Surrogate-model predictions for possibly hypothetical materials

When Rb2Ni2OsO6 (C2/m) is calculated with ML-r2SCAN+U, the m$_e$* is 5 m0.
We ran ML-r2SCAN+rVV10 on Cs$_3$Ir$_3$La$_4$Rb$_8$Sb$_6$ (Ima2, no. 46) and found that its m$_e$* is 1.4 m0.
When AmCl$_2$I (C2/m, no. 12) is calculated with ML-r2SCAN+U+rVV10, the m$_e$* is 11 m0.
We ran ML-r2SCAN+U on O$_6$OsSr$_2$W (P2$_1$/c, no. 14) and found that its m$_e$* is 1.2 m0.
We ran ML-r2SCAN+rVV10 on AsCaNa (P4/nmm, no. 129) and found that its m$_e$* is 0.26 m0.
We ran ML-r2SCAN+D4, without spin-orbit coupling on La3SmS6 (Pnma) and found that its m$_e$* is 0.6 m0.
When Y3AgMoC2N7 (C2) is calculated with ML-DFT (r2SCAN), the m$_e$* is 1.8 m0.
When O$_8$SnTi$_3$ (P6$_3$mc, no. 186) is calculated with ML-r2SCAN+U, the m$_e$* is 2.3 m0.